Output of a DFT surrogate for real and hypothetical materials.

When CdGaAsS (space group R3m) is calculated with ML-r²SCAN, the maximum e_33 over all directions is 0.14 C/m2.

When LiIn3As2Se2 (space group P-4m2) is calculated with ML-r²SCAN, the maximum e_33 over all directions is 0.11 C/m2.

When RaSrSeO (space group Pca21) is calculated with ML-r²SCAN+rVV10 and r²SCAN, the maximum e_33 over all directions is 0.67 C/m2.

We ran ML-r²SCAN+U and HSE06 on Sr6Ca2Sn9Pb3O32 (space group P1) and found that its maximum e_33 over all directions is 0.34 C/m2.

When ZnCdCu2Ge2O8 (space group P1) is calculated with ML-r²SCAN, the maximum e_33 over all directions is 0.77 C/m2.

When Lu3Ga5O12 (space group P1) is calculated with ML-r²SCAN, the maximum e_33 over all directions is 0.31 C/m2.

When Zr3NbInO11 (space group Cmc21) is calculated with ML-r²SCAN, the maximum e_33 over all directions is 1.25 C/m2.

When La2AgAlTe5 (space group Cmc21) is calculated with ML-r²SCAN, the maximum e_33 over all directions is 0.38 C/m2.

We ran ML-r²SCAN on Cs3CaVO6 (space group Fmm2) and found that its maximum e_33 over all directions is 0.22 C/m2.

When Na2ThAsP (space group P4bm) is calculated with ML-r²SCAN+rVV10 and r²SCAN, the maximum e_33 over all directions is 0.20 C/m2.

When K4RaZr2P6O22 (space group Cm) is calculated with ML-r²SCAN, the maximum e_33 over all directions is 0.28 C/m2.

When Lu2GaO3N (space group I4mm) is calculated with ML-r²SCAN, the maximum e_33 over all directions is 0.77 C/m2.

When GdBiSe3 (space group R3m) is calculated with ML-r²SCAN+rVV10 and r²SCAN, the maximum e_33 over all directions is 0.80 C/m2.

We ran ML-r²SCAN on La10Nd3Sm3O24 (space group P1) and found that its maximum e_33 over all directions is 0.11 C/m2.

When Nd3MnCrS7 (space group P31m) is calculated with ML-r²SCAN and HSE06, the maximum e_33 over all directions is 1.07 C/m2.

When H2(PO4)Cl (space group P1) is calculated with ML-r²SCAN, the maximum e_33 over all directions is 0.34 C/m2.

When SrSnSeO6 (space group P312) is calculated with ML-r²SCAN+U and HSE06, the maximum e_33 over all directions is 0.22 C/m2.

When HgSb4O6F (space group C2) is calculated with ML-r²SCAN, the maximum e_33 over all directions is 0.72 C/m2.

When CaGa4S7 (space group Pmn21) is calculated with ML-r²SCAN, the maximum e_33 over all directions is 0.19 C/m2.

We ran ML-r²SCAN on AgB4O6Cl (space group C2) and found that its maximum e_33 over all directions is 0.15 C/m2.

We ran ML-r²SCAN on Y4Al4O11 (space group Pm) and found that its maximum e_33 over all directions is 0.47 C/m2.

When MnTi2SnO6 (space group Amm2) is calculated with ML-r²SCAN, the maximum e_33 over all directions is 2.13 C/m2.

We ran ML-r²SCAN+rVV10 and r²SCAN on AgAuGeS4 (space group I-4) and found that its maximum e_33 over all directions is 0.28 C/m2.

When SnAl4O7 (space group Pmn21) is calculated with ML-r²SCAN, the maximum e_33 over all directions is 1.05 C/m2.

We ran ML-r²SCAN+U and HSE06 on Fr5Fe3Sn6 (space group I-42d) and found that its maximum e_33 over all directions is 0.10 C/m2.

When BaAlF5 (space group Pna21) is calculated with ML-r²SCAN, the maximum e_33 over all directions is 0.51 C/m2.

When Mg7Fe2Si4Bi2S12O8 (space group C2) is calculated with ML-r²SCAN+U and HSE06, the maximum e_33 over all directions is 0.57 C/m2.

When MgCdSi2P4 (space group I-4) is calculated with ML-r²SCAN+rVV10 and r²SCAN, the maximum e_33 over all directions is 0.15 C/m2.

When Ca2ZnSbAs (space group Cmc21) is calculated with ML-r²SCAN+rVV10 and r²SCAN, the maximum e_33 over all directions is 0.40 C/m2.

When Ag2In2Se3Te (space group C2) is calculated with ML-r²SCAN+rVV10 and r²SCAN, the maximum e_33 over all directions is 0.27 C/m2.

We ran ML-r²SCAN on BaSiB2O6 (space group P1) and found that its maximum e_33 over all directions is 0.50 C/m2.

We ran ML-r²SCAN+rVV10 and r²SCAN on LiAg2SbSeS3 (space group P21) and found that its maximum e_33 over all directions is 0.29 C/m2.